Neural-network predictions for real and hypothetical materials.

monoclinic GeN2S2 in C2/m, #12
functional: ML-r2SCAN+rVV10
θ_D: 266 K

CsRbDy2S4 in P1
functional: ML-r2SCAN+rVV10
θ_D: 246 K

triclinic F6PdSr in P-1, #2
functional: ML-DFT (r2SCAN)
θ_D: 307 K

Ba6Mg5Bi in Cmmm
functional: ML-DFT (r2SCAN)
θ_D: 166 K